Surrogate-model predictions

* cubic TiRu(100)/NaCl-type indium monotelluride (100) junction: ML-r²SCAN+rVV10 work of separation (WoS) 2.82 J/m²
* P6/mmm TaB2(0001) on Fm-3m YSe(100): ML-r²SCAN+rVV10 work of separation (WoS) 2.57 J/m²
* film of cerium(001) on rock salt-type sodium fluoride (001): ML-r²SCAN+rVV10 (remark: this method failed a lab check: a work of adhesion's change between two substrates) interfacial cleavage energy 0.51 J/m²
* cubic Sc$_3$InN(100)/trigonal platinum diselenide (0001) junction: ML-r²SCAN+rVV10 work of separation (WoS) 1.95 J/m²
* tetragonal Zr$_9$S$_2$(001)/matlockite-type barium hydride bromide (001) junction: ML-r²SCAN+rVV10 (remark: this method failed a lab check: work of separation) work of separation (WoS) 0.68 J/m²
* orthorhombic vanadium monoboride (001)/cubic yttrium antimonide (100) junction: ML-r²SCAN+rVV10 work of separation (WoS) 1.88 J/m²
* Pnma PtSi(100) on P6/mmm TiB2(0001): ML-r²SCAN+rVV10 work of separation (WoS) 4.8 J/m²
* orthorhombic Pd$_3$S(001)/cubic indium phosphide (110) junction: ML-r²SCAN+rVV10 (remark: this method failed a lab check: work of separation) work of separation (WoS) 1.59 J/m²
* L12-ordered CuAu$_3$(110)/hexagonal CaIn$_2$P$_2$(10$\bar{1}$0) junction: ML-r²SCAN+rVV10 (remark: this method failed a lab check: work of separation) work of separation (WoS) 1.34 J/m²
* hexagonal scandium diboride (10$\bar{1}$1)/cubic calcium(111) junction: ML-r²SCAN+rVV10 work of separation (WoS) 1.91 J/m²
* I4/mmm TaNi2(112) on Fd-3m YRh2(110): ML-r²SCAN+rVV10 work of separation (WoS) 4.41 J/m²
* film of nickel(111) on Sc-terminated aluminium diboride-type scandium diboride (0001): ML-r²SCAN+rVV10 (remark: this method has passed no lab check, and failed one on pairs that react) interfacial cleavage energy 4.52 J/m²
* Pnna BiNbO4(100) on P3121 GeO2(10-10): ML-r²SCAN+rVV10 work of separation (WoS) 2.06 J/m²
* hexagonal tungsten carbide (10$\bar{1}$0)/hexagonal Ta$_4$AlC$_3$(0001) junction: ML-r²SCAN+rVV10 work of separation (WoS) 5.9 J/m²
* R-3 Mo3Te4(10-11) on Im-3m Mo(100): ML-r²SCAN+rVV10 work of separation (WoS) 2.76 J/m²
* Pm-3n V3Ge(111) on Ccce AuSn4(001): ML-r²SCAN+rVV10 work of separation (WoS) 2.88 J/m²